Estimates, from a fitted model

For each compound: ML-estimated transverse sound velocity [km/sec]; ML-estimated bulk modulus B [gigapascals]; ML-estimated energy of formation [eV/atom]
GaCuSi<sub>2</sub>: 3.23 100 -0.06
Cd<sub>6</sub>InAs<sub>3</sub>P<sub>2</sub>: 1.98 58 -0.21
Nd<sub>3</sub>Al<sub>5</sub>O<sub>12</sub>: 4.32 177 -3.62
HfSi<sub>5</sub>: 3.94 120 -0.25
K<sub>1.6</sub>Rb<sub>0.4</sub>O: 2.20 32.1 -1.28
Ru<sub>3</sub>N: 3.14 286 0.07
KLa<sub>2</sub>Cu<sub>3</sub>S<sub>5</sub>: 2.54 58 -1.47
Sr2BeSb2: 2.32 41.7 -0.83
KMn0.75Mg0.25P: 2.64 32.3 -0.65
Pt<sub>2</sub>Sb<sub>2</sub>TiZn: 2.17 124 -0.71
Na4H3F7: 2.46 27.8 -2.47
Ga<sub>4</sub>S<sub>3</sub>: 2.63 42.4 -0.71
Ba<sub>3</sub>CuRhS<sub>6</sub>: 2.33 55 -1.52
ZnCdAs<sub>4</sub>Ge<sub>2</sub>: 2.51 69 -0.17
SO1.92In0.08: 1.90 13.5 -1.19
Cu<sub>2</sub>Ga<sub>0.04</sub>Ge<sub>0.96</sub>Se<sub>3</sub>: 2.03 48.6 -0.30